Estimated by a model fitted to DFT

ML-predicted HSE06 gives a nearest-neighbor Si(N)–H(i) pair in GaN (remark: shallow levels aren't counted) an E(4+/2+) - E_VBM of 0.21 eV.

ML-HSE06 predicts that a nearest-neighbor Mn(Hf)–Sr(Hf) pair in monoclinic HfO2 (remark: shallow levels aren't counted) has an acceptor ionization energy (0/−) of 1.29 eV.

ML-estimated HSE06 predicts that a nearest-neighbor Y(Hf)–Fe(i) pair in zircon-type HfSiO4 (remark: shallow levels aren't counted) has an E(−/3−) - E_VBM of 6.98 eV.

surrogate HSE06 gives a nearest-neighbor Ag(Hf)–O(i) pair in monoclinic ZrHfO4 in Pc, No. 7 (modeled as an ordered alloy) (remark: shallow levels aren't counted) an acceptor ionization energy (0/−) of 1.15 eV.

ML-estimated HSE06 predicts that P on O's site next to Zr on Cu's site in Cu2O in Pn-3m (remark: shallow levels aren't counted) has an E(+/0) - E_VBM of 0.29 eV.

ML-estimated HSE06 predicts that a nearest-neighbor F(N)–V(N) pair in cubic BN in F-43m, No. 216 (remark: shallow levels aren't counted) has an E(+/0) - E_VBM of 4.26 eV.

surrogate HSE06 gives As on O's site next to S on O's site in α-quartz SiO2 in P3221 (remark: shallow levels aren't counted) an E(2+/+) - E_VBM of 1.51 eV.

estimated HSE06 gives a nearest-neighbor Mn(W)–Ti(W) pair in 2H-WSe2 (remark: shallow levels aren't counted) an acceptor ionization energy (0/−) of 0.35 eV.

ML-predicted HSE06 gives a nearest-neighbor In(Zr)–Ti(Zr) pair in monoclinic ZrO2 (remark: shallow levels aren't counted) an E(−/2−) - E_VBM of 3.98 eV.

ML-predicted HSE06 gives a nearest-neighbor Ga(Zn)–Se(O) pair in monoclinic ZnGaInO4 in P2/m, No. 10 (modeled as an ordered alloy) (remark: shallow levels aren't counted) an E(3+/+) - E_VBM of 0.35 eV.

surrogate HSE06 gives a nearest-neighbor Cr(i)–H(i) pair in beta-Ga2O3 (remark: shallow levels aren't counted) an E(2+/+) - E_VBM of 3.18 eV.

estimated HSE06 gives Al on Ca's site next to As on F's site in CaF2 in Fm-3m (remark: shallow levels aren't counted) an E(3+/2+) - E_VBM of 2.97 eV.